Pnna GeAsSe(001) on F-43m AlSb(111)B | ML-r2SCAN+rVV10 with HSE06 band edges | valence offset (film less substrate): -1.2 eV
NbAlN$_{2}$ (space group #194) | ML-HSEsol | predicted band gap: 1.4 eV
RhAlTe$_{4}$ (2L) | ML-r2SCAN+rVV10 (remark: this method failed a lab check) | work of separation: 0.39 J/m²
cubic TiN(100)/SnSe(100) [Pnma] contact | ML-r2SCAN+rVV10 with HSE06 band edges (remark: this method failed a lab check) | electron barrier: -0.2 eV
In0.4375Al0.1875Ga0.375As/InAs0.75Sb0.25 on InAs(001) | ML-HSE06+SOC (remark: this method failed a lab check) | electron barrier from the first layer into the second: -0.2 eV
amorphous Se45Hf24Sn23Zn8 oxide | ML-DFT (r2SCAN) (remark: a learned potential made the glass) | static dielectric constant: 11
GaS (space group P63/mmc), As on S's site | ML-r2SCAN+rVV10 with HSE06 band edges (remark: further charges may be stable) | transition level above valence band (0/-1): 0.5 eV
P4/nmm BaHBr(101) on Ia-3 Dy2O3(110) | ML-r2SCAN+rVV10 with HSE06 band edges (remark: 4f levels left out) | valence offset (film less substrate): 0.6 eV
ZnI$_{3}$ (space group #5) | ML-r2SCANh | static dielectric constant: 7
c-BN(001)/Pt$_{2}$Sn$_{3}$ interface | ML-DFT (r2SCAN) | interface energy: 4.8 J/m²
Ag$_{3}$Zn$_{2}$LiGe$_{2}$Te$_{8}$ (space group #155), temperature: 300 | ML-DFT (r2SCAN) | mean lattice thermal conductivity with one isotope of each element at 300 K by the Boltzmann equation in r2SCAN: 0.7 W/(m K)
Fm-3m LaP(100) on P42/mnm ZnSb2O6(100), fit 2 | ML-r2SCAN+rVV10 (remark: this method failed a lab check) | work of separation: 1.4 J/m²
AuGa (space group #74), (001) face | ML-RPBE | work function: 4.2 eV
Ba$_{3}$Be$_{2}$La$_{5}$O$_{13}$H (space group #8) | ML-DFT (r2SCAN) | predicted band gap: 4.0 eV
β-Al$_{1.25}$In$_{0.25}$Ga$_{0.5}$O$_{3}$/β-AlIn$_{0.25}$Ga$_{0.75}$O$_{3}$ interface on a ($\bar{2}$01) β-In$_{0.25}$Ga$_{1.75}$O$_{3}$ substrate | an ML model of a dielectric-dependent hybrid+SOC (remark: this method failed a lab check) | hole barrier from the first layer into the second: -0.1 eV
Al3O3N (space group Pnma), (001) surface | ML-DFT (r2SCAN) | ionization potential: 7.1 eV
VCsCl$_{3}$ (space group #185) | ML-r2SCAN+U+rVV10 (remark: without LO-TO splitting) | highest zone-center phonon frequency: 318 cm⁻¹
ordered Ba$_{0.5}$Sr$_{0.5}$Bi$_{2}$PdO$_{6}$ (space group #143) | ML-DFT (r2SCAN) | predicted band gap: 1.2 eV
Al$_{3}$Sc(111)/SnO$_{2}$(100) (rutile structure) interface | ML-r2SCAN+rVV10 with HSE06 band edges | electron barrier: -0.6 eV
Sr3Ti on amorphous Al2O3 | ML-DFT (r2SCAN) (remark: a learned potential made the glass) | unrelaxed work of separation: 2.7 J/m²
TiAl(101)/Si$_{3}$N$_{4}$(10$\bar{1}$0) (β-silicon nitride structure) interface | ML-r2SCAN+rVV10 with HSE06 band edges | electron barrier: 3.1 eV
NbO$_{5}$V (space group #14) | ML-DFT (r2SCAN) | bulk modulus: 57 GPa
TiAl(101) on Mo-ended MoC(0001) (tungsten carbide structure) | ML-r2SCAN+rVV10 (remark: this method failed a lab check) | work of separation: 4.4 J/m²
Sc(0001)/V-terminated V$_{2}$AlC(0001) (211 MAX structure) interface | ML-r2SCAN+rVV10 (remark: this method failed a lab check) | work of separation: 3.7 J/m²
a-P$_{2}$O$_{5}$–B$_{2}$O$_{3}$–Bi$_{2}$O$_{3}$ (60 mol% P$_{2}$O$_{5}$, 22 mol% B$_{2}$O$_{3}$, 18 mol% Bi$_{2}$O$_{3}$) | ML-r2SCAN+rVV10 (remark: a learned potential made the glass) | Young's modulus: 49 GPa
In0.3125Ga0.6875P/AlP0.75Sb0.25 on Si(001) | ML-HSE06+SOC (remark: this method failed a lab check) | electron barrier from the first layer into the second: -0.4 eV
a-As$_{23}$Sb$_{9}$Te$_{37}$Se$_{31}$ (at.%) | ML-DFT (r2SCAN) (remark: a learned potential made the glass) | static dielectric constant: 23
single-layer h-BN contacted by AuIn$_{2}$(111) | ML-r2SCAN+rVV10 with HSE06 band edges (remark: this method failed a lab check) | electron barrier: 2.7 eV
RuOBr$_{2}$ (space group #71) | ML-r2SCAN+rVV10 and HSE06 | electronic permittivity: 14
amorphous Se oxynitride with 55% N | ML-r2SCAN with HSE06's shift (remark: a learned potential made the glass; this method failed a lab check) | predicted Tauc gap: 2.9 eV
Ti$_{3}$Ge$_{2}$ (space group #127), $\mathrm{v_{Ti}}^{0}$ defect, titanium chemical potential at its upper limit | ML-DFT (r2SCAN) | formation energy: 2.8 eV
Sc$_{2}$BaSe$_{4}$ (space group #10), $\mathrm{Se_{i}}$ defect, in the growth environment that most promotes this defect | ML-r2SCAN+rVV10 with HSE06 band edges (remark: further charges may be stable) | formation energy with Fermi level in mid gap: 1.1 eV